Estimates for ideal, clean interfaces

formula, functional, remark, W_sep [J m⁻²]
NdGa2(0001)/K3P(0001) interface, ML-predicted r2SCAN+rVV10, this method failed a lab check: work of separation, 0.7
Pm-3m FeNi3(100) on P-31c Ti3O(10-10), ML-predicted r2SCAN+rVV10, -, 4.7
Sr(0001)/BAs(111)B interface, ML-predicted r2SCAN+rVV10, this method failed a lab check: work of separation, 2.1
Pd4Se(100)/ScSe(100) interface, ML-predicted r2SCAN+rVV10, -, 2.8
R-3c Zr3O(0001) on R-3m Sb2Te3(0001), ML-predicted r2SCAN+rVV10, this method failed a lab check: work of separation, 2.4
NiMnSb(110)/CuAl2(110) interface, ML-predicted r2SCAN+rVV10, -, 2.2
HoS(100)/NbRu(110) interface, ML-predicted r2SCAN+rVV10, -, 2.4
Nb(110)/BaMoO3(110) interface, ML-predicted r2SCAN+rVV10, -, 2.6
LiCoO2(10-14)/ScAlN2(100) [wurtzite (11-20)] interface, ML-predicted r2SCAN+rVV10, -, 1.6
Mo(110)/ScPt3(111) interface, ML-predicted r2SCAN+rVV10, -, 4.6
Fm-3m Tl2PtCl6(110) on I4mm Pb2ZrTiO6(100) [perovskite (110)], ML-predicted r2SCAN+rVV10, -, 0.4
YB4(100)/Pt(110) interface, ML-predicted r2SCAN+rVV10, -, 4.6
Pt2Si(101)/K2O(110) interface, ML-predicted r2SCAN+rVV10, this method failed a lab check: work of separation, 1.3
TlInSe2(100)/Ag2BaGeS4(100) interface, ML-predicted r2SCAN+rVV10, -, 0.7
Fm-3m ScS(100) on P-3m1 CaMg2N2(0001), ML-predicted r2SCAN+rVV10, this method failed a lab check: work of separation, 0.7
FeSi(100)/ZnTe(110) interface, ML-predicted r2SCAN+rVV10, -, 1.3
Pnma PtSi(101) on I4/mmm Pt2Si(101), ML-predicted r2SCAN+rVV10, -, 2.6
GaO2H(100)/RuAl2(111) interface, ML-predicted r2SCAN+rVV10, -, 1.3
V3Sb(100)/Ca3PN(110) interface, ML-predicted r2SCAN+rVV10, this method failed a lab check: work of separation, 2.1
SmSI(0001)/Sc2Se3(001) interface, ML-predicted r2SCAN+rVV10, -, 0.3
PbClF(001)/MgS(100) interface, ML-predicted r2SCAN+rVV10, -, 0.3
I4/mmm In(101) on Pm-3m SrTl(110), ML-predicted r2SCAN+rVV10, -, 1.3
Sc(0001)/MoN-terminated MoN(11−20), ML-predicted r2SCAN+rVV10, "this method has passed no lab check, and failed one on pairs that react", 4.2
Cu(100)/CsH(100) interface, ML-predicted r2SCAN+rVV10, this method failed a lab check: work of separation, 0.8